non-crystalline Si₀.₈₈Zr₀.₁₂O₁.₇₉₇N₀.₁₃₅ | ML-r²SCAN+rVV10 (remark: a learned potential made the glass) | mass density ρm 2.6 g/cm3